Calculated results with some random noise added

With approximate HSE06 hybrid DFT, we obtain for the N_O-Al_Ga complex in monoclinic indium gallium zinc oxide in P2/m (ordered arrangement of the alloy atoms) (remark: Al_Ga–N_O(+5) may not be converged; Al_Ga–N_O(+4) has rearranged away from the named sites; Al_Ga–N_O(+4) may not be converged) a transition level above valence band (+5/+4) of 0.06 eV. Calculations on the V_As-Si_As complex in zinc-blende boron monoarsenide with approximate HSE06 hybrid DFT (remark: Si_As–v_As(-1) can rearrange into a lower defect; v_As(0) can rearrange into a lower defect) yield a binding energy (positive if they attract) (Si_As(-1) + v_As(0) → Si_As–v_As(-1)) of 0.66 eV. Calculations on nickel interstitial migration in wurtzite gallium mononitride in P63mc (neutral) with approximate HSE06 hybrid DFT yield a migration barrier (within the (0 0 1) plane) of 0.71 eV. With approximate HSE06 hybrid DFT, we obtain for the Y_Hf-Sc_Hf complex in orthorhombic hafnium(IV) oxide in Pca21 a binding energy (positive if they attract) (Sc_Hf(-1) + Y_Hf(-1) → Sc_Hf–Y_Hf(-2)) of -0.36 eV. Calculations on the V_N-Be_B complex in h-boron nitride with approximate HSE06 hybrid DFT yield a transition level above valence band (-1/-2) of 5.88 eV. With approximate HSE06 hybrid DFT, we obtain for Si on C's site next to interstitial N in 4H-SiC in P63mc (remark: Si_C–N_i(+3) can rearrange into a lower defect; Si_C–N_i can rearrange into a lower defect) a transition level below conduction band (+3/+1) of 2.28 eV. Calculations on the Y_Hf-W_Hf complex in monoclinic ordered Hf0.5Zr0.5O2 in Pc (ordered arrangement of the alloy atoms) with approximate HSE06 hybrid DFT (remark: some electrons of W_Hf–Y_Hf(-4) may be the host's own; some electrons of W_Hf(-3) may be the host's own) yield a binding energy (positive if they attract) (W_Hf(-3) + Y_Hf(-1) → W_Hf–Y_Hf(-4)) of -0.53 eV. With approximate r2SCAN meta-GGA, we obtain for tungsten interstitial migration in monoclinic zirconium(IV) oxide in P21/c (+2 charge state) a migration barrier (along [1 0 1]) of 3.26 eV. With approximate HSE06 hybrid DFT, we obtain for the Sb_Si-Sb_Si complex in diamond cubic elemental silicon in Fd-3m a binding energy (positive if they attract) (between neutral defects) of 0.06 eV. With approximate HSE06 hybrid DFT, we obtain for the V_W-Ta_W complex in 2H-tungsten(IV) sulfide a binding energy (positive if they attract) (Fermi level at mid-gap) of -0.15 eV. With approximate HSE06 hybrid DFT, we obtain for the P_Se-P_Se complex in 2H-tungsten(IV) selenide (remark: P_Se–P_Se(-1) has its parts in two layers) a binding energy (positive if they attract) (P_Se(-1) + P_Se(0) → P_Se–P_Se(-1)) of 0.07 eV. Calculations on C on Si's site next to Sn on Si's site in α-quartz SiO2 in P3221 with approximate HSE06 hybrid DFT (remark: the host may rearrange around C_Si–Sn_Si(-2)) yield a binding energy (positive if they attract) (C_Si(0) + Sn_Si(-1) + e⁻ → C_Si–Sn_Si(-2)) of 2.78 eV. Calculations on Fe on Ga's site next to N on O's site in beta-Ga2O3 in C2/m with approximate HSE06 hybrid DFT yield a binding energy (positive if they attract) (Fe_Ga(0) + N_O(-1) → Fe_Ga–N_O(-1)) of 0.31 eV. With approximate HSE06 hybrid DFT, we obtain for the H_i-Hf_La complex in hexagonal lanthanum sesquioxide (remark: a level of Hf_La(0) may be missing) a binding energy (positive if they attract) (between neutral defects) of 3.51 eV. With approximate r2SCAN meta-GGA, we obtain for nickel-vacancy-assisted migration of nickel-site platinum in fluorite-type nickel disilicide in Fm-3m (remark: In r2SCAN the search met a form with two or more host atoms on other elements' sites, 3.0 eV under the path's top; The r2SCAN search in 96 sites also met a path whose top is at only about 2.9 eV) a migration barrier (in all three dimensions) of 3.67 eV. With approximate HSE06 hybrid DFT, we obtain for the H_i-V_Cd complex in zinc-blende cadmium(II) telluride a binding energy (positive if they attract) (Fermi level at the valence band's top) of 0.87 eV. Calculations on Mg on Zn's site next to Na on Zn's site in wurtzite ZnO in P63mc with approximate HSE06 hybrid DFT (remark: a level of Mg_Zn–Na_Zn(0) may be missing; a level of Na_Zn may be missing) yield a binding energy (positive if they attract) (Fermi level at the valence band's top) of 0.41 eV. With approximate HSE06 hybrid DFT, we obtain for the V_As-Si_In complex in CuAu-I ordered In0.5Ga0.5As in P-4m2 (ordered arrangement of the alloy atoms) a binding energy (positive if they attract) (Si_In(+1) + v_As(+1) → Si_In–v_As(+2)) of -0.65 eV. Calculations on sulfur interstitial migration in rock-salt magnesium monoxide in Fm-3m (+2 charge state) with approximate r2SCAN meta-GGA yield a migration barrier (within the (1 1 1) plane) of 0.75 eV. With approximate r2SCAN meta-GGA, we obtain for In migration by the vacancy mechanism in TiN in Fm-3m (rock-salt, on Ti's site, paired with a vacancy of Ti) a migration barrier (in all three dimensions) of 3.96 eV. Calculations on the Si_Ge-N_Ge complex in germanium-I with approximate HSE06 hybrid DFT yield a binding energy (positive if they attract) (N_Ge(0) + Si_Ge(0) → N_Ge–Si_Ge(0)) of 0.24 eV. With approximate HSE06 hybrid DFT, we obtain for molybdenum interstitial migration in anatase titanium(IV) oxide in I41/amd (+4 charge state) (remark: If the spin changes on the way, to 2 unpaired electrons, the barrier in r2SCAN could be as low as 1.45 eV; If the spin changes on the way, to 2 unpaired electrons, the barrier in HSE06 could be as low as 1.45 eV) a migration barrier (in all three dimensions) of 1.69 eV. Calculations on H migration by the interstitial mechanism in Ru in P63/mmc (hcp) with approximate r2SCAN meta-GGA yield a migration barrier (along [0 0 1]) of 0.3 eV. With approximate HSE06 hybrid DFT, we obtain for La on Al's site next to Zr on Al's site in alpha-Al2O3 in R-3c a transition level below conduction band (+3/+2) of 7.48 eV. With approximate r2SCAN meta-GGA, we obtain for Cr migration by the vacancy mechanism in TiSi2 in Fddd (C54, on Ti's site, paired with a vacancy of Ti) a migration barrier (along [0 1 1]) of 3.89 eV. With approximate HSE06 hybrid DFT, we obtain for Si on Al's site next to a vacancy of O in rhombohedral LaAlO3 in R-3c a transition level below conduction band (+3/+2) of 1.79 eV. With approximate r2SCAN meta-GGA, we obtain for germanium-vacancy-assisted migration of germanium-site indium in rutile germanium(IV) oxide in P42/mnm (-5 charge state) (remark: The guest and the vacancy have formal charges of one sign, so they may repel, and be kept together only by the definition) a migration barrier (along [1 -1 0]) of 2.82 eV. Calculations on the Cu_Ga-B_Ga complex in zinc-blende gallium monoarsenide in F-43m with approximate HSE06 hybrid DFT yield a binding energy (positive if they attract) (B_Ga(0) + Cu_Ga(-1) → B_Ga–Cu_Ga(-1)) of 0.15 eV. Calculations on nickel interstitial migration in rutile tin(IV) oxide in P42/mnm (+2 charge state, unpaired electrons: 2) with approximate HSE06 hybrid DFT (remark: By the program's test, r2SCAN's top is a crossing of two electronic states, and not a smooth saddle) yield a migration barrier (along [0 0 1]) of 0.49 eV. Calculations on the V_O-Mg_Ti complex in antiferrodistortive strontium titanium trioxide with approximate HSE06 hybrid DFT (remark: sensitive to the host's soft mode; the perfect host can distort, which the reference lacks; the host may rearrange around Mg_Ti–v_O(+2); the host may rearrange around Mg_Ti(0)) yield a binding energy (positive if they attract) (Mg_Ti(0) + v_O(+2) → Mg_Ti–v_O(+2)) of 0.09 eV. Calculations on the V_Si-O_N complex in beta-trisilicon tetranitride with approximate HSE06 hybrid DFT (remark: the host may rearrange around O_N–v_Si(+1); the host may rearrange around O_N–v_Si(0); O_N–v_Si can rearrange into a lower defect) yield a transition level above valence band (+1/0) of 0.33 eV. With approximate HSE06 hybrid DFT, we obtain for the Sc_Al-Li_Al complex in w-aluminium nitride a binding energy (positive if they attract) (Li_Al(0) + Sc_Al(0) → Li_Al–Sc_Al(0)) of 0.26 eV.